Machine-learning estimates, not calculations

estimated HSE06 gives the Te_Ge substitutional defect as a nearest neighbour of the Ni interstitial in germanium (remark: shallow levels aren't counted) a thermodynamic +2/+1 level above the valence band of 0.68 eV.
ML-HSE06 gives one Zn atom in place of a host Hf atom directly beside substitutional Ge on the Hf site in hafnon (HfSiO4) (remark: shallow levels aren't counted) a 0/-1 level relative to the VBM of 1.04 eV.
surrogate HSE06 predicts that the first-neighbour pair formed by the Cd-on-La substitution and substitutional As on the O site in A-type La2O3 (remark: shallow levels aren't counted) has a +6/+4 charge-state transition energy above the VBM of 1.01 eV.
ML-estimated HSE06 predicts that a complex of Y at a Si site and substitutional Zr on the Si sublattice in β-Si3N4 (remark: shallow levels aren't counted) has a transition level above valence band (-1/-2) of 4.83 eV.